Rough figures, taken from calculations and perturbed at random.

The value we adopt for the approximate r2SCAN+rVV10 with HSE06 band edges hole injection barrier of 1L-WSSe (Se side down) supported on Ti3C2Cl2 (remark: this method failed a lab check: a barrier's change between two contacts, against spectra) is about 0.5 eV.
For GaAs0.1875Sb0.8125/In0.625Al0.375As0.75Sb0.25 on GaSb(001), we find the approximate HSE06 with spin–orbit coupling conduction band offset of In0.625Al0.375As0.75Sb0.25 with respect to GaAs0.1875Sb0.8125 to be -0.06 eV.
Next is the Se_P–S_P complex in zinc-blende indium phosphide (F-43m), where approximate r2SCAN puts the minimum energy found with respect to the nearest pair for charge +2 and defect–defect distance 5.91 Å at about -0.15 eV.
Next is the Se_Si–Bi_Si complex in diamond cubic silicon, where approximate HSE06 puts the (+/0) donor level above the valence band at 1.3 eV.
In the approximate r2SCAN description of the Ge/Si(001) heterostructure with an interfacial Ge or Si atom replaced by Pb (at a coverage of 1.69 × 10¹⁴ atoms cm⁻²), the ΔE vs. main interface site (Si site, atomic layer 1 of Si) is 0.0 eV.
With the approximate HSE06 functional, the metastable (2+/+) double donor level below the conduction band for the H_i–F_O complex in low quartz (silica) works out to 2.4 eV.
